Estimated by a model fitted to DFT

* 4H-SiC [P63mc], Ga–Se defect pair (GaSi–SeSi): ML-HSE06 binding energy (positive if they attract) (Ga_Si(-1) + Se_Si(+1) → Ga_Si–Se_Si(0)) 0.56 eV